Estimated by a model fitted to DFT

B13C2(01-12) (R-3m)/BaAg5(11-21) (P6/mmm) / ML-predicted r2SCAN+rVV10 / interface separation energy: 2.75 J/m²
LiPd(0001) (P-6m2)/Pd5B2(100) (C2/c) / ML-predicted r2SCAN+rVV10 / interface separation energy: 2.84 J/m²
Pd(111)–NbO(110) (niobium monoxide structure) interface / ML-predicted r2SCAN+rVV10 (remark: this method has passed no lab check, and failed one on pairs that react) / work of interfacial separation per unit area: 3.6 J/m²
P-3m1 Ta2C(10-10) on P6222 TaGe2(10-11) / ML-predicted r2SCAN+rVV10 / interface separation energy: 4.56 J/m²
TaB(001) (Cmcm)/SrSn2As2(0001) (R-3m) / ML-predicted r2SCAN+rVV10 / interface separation energy: 1.59 J/m²
P63/mmc Ta4AlC3(0001) on P4/mmm TaRu(101) / ML-predicted r2SCAN+rVV10 / interface separation energy: 4.84 J/m²
Pmmn RuB2(100) on Pm-3m RuAl(110) / ML-predicted r2SCAN+rVV10 / interface separation energy: 5.12 J/m²
WC(10-10) (P-6m2)/TiO2(100) (P42/mnm) / ML-predicted r2SCAN+rVV10 (remark: this method failed a lab check: work of separation) / interface separation energy: 0.77 J/m²
Fm-3m VN(100) on P63/mmc Zn(0001) / ML-predicted r2SCAN+rVV10 / interface separation energy: 1.11 J/m²
Pnma NdRhO3(100) on F-43m ScPtSb(110) / ML-predicted r2SCAN+rVV10 / interface separation energy: 2.61 J/m²
ZrW2(110) (Fd-3m)/Mg3Nb6O11(11-20) (P-3m1) / ML-predicted r2SCAN+rVV10 (remark: this method failed a lab check: work of separation) / interface separation energy: 3.06 J/m²
Fdd2 Au2O3(010) on Fm-3m BaO(100) / ML-predicted r2SCAN+rVV10 / interface separation energy: 1.82 J/m²
Cmcm YGe(010) on Fm-3m Au(100) / ML-predicted r2SCAN+rVV10 / interface separation energy: 2.76 J/m²
P-421c Pd4Se(100) on I41/amd BaCu2O2(100) / ML-predicted r2SCAN+rVV10 (remark: this method failed a lab check: work of separation) / interface separation energy: 1.79 J/m²
TiSi(110) (Pnma)/TlCl(100) (Pm-3m) / ML-predicted r2SCAN+rVV10 (remark: this method failed a lab check: work of separation) / interface separation energy: 0.77 J/m²
Ni3Sn4(001) (C2/m)/BiInO3(010) (Pna21) / ML-predicted r2SCAN+rVV10 (remark: this method failed a lab check: work of separation) / interface separation energy: 1.2 J/m²
V6Si5(010) (Ibam)/IrO2(110) (P42/mnm) / ML-predicted r2SCAN+rVV10 / interface separation energy: 3.99 J/m²
Ta4N5(001) (I4/m)/ScPt(110) (Pm-3m) / ML-predicted r2SCAN+rVV10 / interface separation energy: 2.3 J/m²
R-3m TlErS2(0001) on I4/mmm Bi2O2Te(112) / ML-predicted r2SCAN+rVV10 / interface separation energy: 0.32 J/m²
Sr2ZnN2(001) (I4/mmm)/Cu2ZnSnSe4(100) (I-4) / ML-predicted r2SCAN+rVV10 / interface separation energy: 1.09 J/m²
Cr3C2(001) (Pnma)/LaCuO2(11-20) (R-3m) / ML-predicted r2SCAN+rVV10 (remark: this method failed a lab check: work of separation) / interface separation energy: 1.33 J/m²
MgB2(10-11) (P6/mmm)/InSb(110) (F-43m) / ML-predicted r2SCAN+rVV10 (remark: this method failed a lab check: work of separation) / interface separation energy: 0.97 J/m²
Rh(111) (Fm-3m)/AlP(100) (F-43m) / ML-predicted r2SCAN+rVV10 (remark: this method failed a lab check: work of separation) / interface separation energy: 3.42 J/m²
V2GaC(0001) (P63/mmc)/NiSi2(110) (Fm-3m) / ML-predicted r2SCAN+rVV10 / interface separation energy: 4.39 J/m²
P4/mmm CoPt(101) on Pnma TiB(001) / ML-predicted r2SCAN+rVV10 / interface separation energy: 4.12 J/m²
TiSi(110) (Pnma)/Gd2BiO2(101) (I4/mmm) / ML-predicted r2SCAN+rVV10 / interface separation energy: 1.57 J/m²
Be(10-10) (P63/mmc)/Li2CN2(101) (I4/mmm) / ML-predicted r2SCAN+rVV10 (remark: this method failed a lab check: work of separation) / interface separation energy: 0.74 J/m²
MgPd(100) (Pm-3m)/B6As(10-11) (R-3m) / ML-predicted r2SCAN+rVV10 (remark: this method failed a lab check: work of separation) / interface separation energy: 2.9 J/m²
Bi4Se3(0001) (R-3m)/ZrTe(11-20) (P-6m2) / ML-predicted r2SCAN+rVV10 / interface separation energy: 0.98 J/m²
Nd2O2Se(0001) (P-3m1)/Bi2OS2(001) (P4/nmm) / ML-predicted r2SCAN+rVV10 / interface separation energy: 0.5 J/m²
RuSi(100) (P213)/ThO2(111) (Fm-3m) / ML-predicted r2SCAN+rVV10 / interface separation energy: 1.4 J/m²
TiRu(100) (Pm-3m)/ScPt3(111) (Pm-3m) / ML-predicted r2SCAN+rVV10 / interface separation energy: 4.55 J/m²